Estimates from a network trained on simulations for real and hypothetical materials

MnRh₅Ir₂ (I4/mmm) was studied in ML-r2SCAN, where its interband ε2 (1 eV) equals 87.
SrRh₂P₄ (I4/mmm) was studied in ML-r2SCAN, where its interband ε2 (1 eV) equals 17.2.
La2NiPtZn4 (Amm2) was studied in ML-r2SCAN, where its interband ε2 (1 eV) equals 28.4.
Within ML-r2SCAN, Ca₃Cu₆Ga₅ (Immm) is found to have an interband ε2 (1 eV) of 39.1.
Within ML-r2SCAN, NiPt₅Ag₂ (I4/mmm) is found to have an interband ε2 (1 eV) of 62.
Y₂In₅Ni₅Pd₃Pt₆ (I4mm) was studied in ML-r2SCAN, where its interband ε2 (1 eV) equals 42.4.
Within ML-r2SCAN, Ba₂TiAg₂ (C2/m) is found to have an interband ε2 (1 eV) of 29.2.
Within ML-r2SCAN, PbBi₆S₄ (R3̄m) is found to have an interband ε2 (1 eV) of 15.3.
Within ML-r2SCAN, Co₁₄NiGa (Cm) is found to have an interband ε2 (1 eV) of 41.8.
LaCu2In5 (Immm) was studied in ML-r2SCAN, where its interband ε2 (1 eV) equals 51.5.
Cu₂HgSnTeSe₃ (P2₁2₁2₁) was studied in ML-r2SCAN, where its interband ε2 (1 eV) equals 6.3.
Within ML-r²SCAN+rVV10, La₅ZrNi₅Ge₂Sb₆ (I4/mmm) is found to have an interband ε2 (1 eV) of 23.6.
Ca₄Hf₃In₁₇Ag₅Pd₃ (P6₃/mmc) was studied in ML-r2SCAN, where its interband ε2 (1 eV) equals 48.0.
TiRhCuZn (F-43m) was studied in ML-r2SCAN, where its interband ε2 (1 eV) equals 26.1.
Within ML-r2SCAN, TiZn₂Ag₄Rh (P1) is found to have an interband ε2 (1 eV) of 40.4.
Within ML-r2SCAN, CaTi8GaRh (C2/m) is found to have an interband ε2 (1 eV) of 40.3.
YMgNi (P-62m) was studied in ML-r2SCAN, where its interband ε2 (1 eV) equals 32.9.
Within ML-r2SCAN, Al₂NiGa (I4/mmm) is found to have an interband ε2 (1 eV) of 34.6.
Within ML-r2SCAN, Ca₉Al₃As₇Pd₁₂ (P4/nmm) is found to have an interband ε2 (1 eV) of 19.2.
Hf₃Pd₇ (C2/m) was studied in ML-r2SCAN, where its interband ε2 (1 eV) equals 24.0.
Within ML-r2SCAN, Ni₉Ga₂Sn (P4/mmm) is found to have an interband ε2 (1 eV) of 72.
Within ML-r2SCAN, Ca₆Mg₆ZnGa₄Bi₈ (C2/m) is found to have an interband ε2 (1 eV) of 10.0.
SrTi₂Al₂₀ (Fd3̄m) was studied in ML-r2SCAN, where its interband ε2 (1 eV) equals 90.
Li2La10Ti3Ga3Ge2 (Ama2) was studied in ML-r2SCAN, where its interband ε2 (1 eV) equals 38.0.
Ca₂IrSi₂ (C2/m) was studied in ML-r2SCAN, where its interband ε2 (1 eV) equals 17.4.
IrMn₃Zr₄ (P4/mmm) was studied in ML-r2SCAN, where its interband ε2 (1 eV) equals 42.9.
Within ML-r²SCAN+rVV10, Zr₂BiSe₅ (Pbam) is found to have an interband ε2 (1 eV) of 3.59.
Within ML-r2SCAN, PbFeO2 (Amm2) is found to have an interband ε2 (1 eV) of 3.95.
NiCrSi₄ (C2/m) was studied in ML-r2SCAN, where its interband ε2 (1 eV) equals 17.3.
Within ML-r2SCAN, YIrPdSn₂ (Pmmn) is found to have an interband ε2 (1 eV) of 31.1.
Y₃Al₁₀Zn₂₀Rh₆ (P1) was studied in ML-r2SCAN, where its interband ε2 (1 eV) equals 43.1.
ScNb₂V₂ (C2/c) was studied in ML-r2SCAN, where its interband ε2 (1 eV) equals 50.4.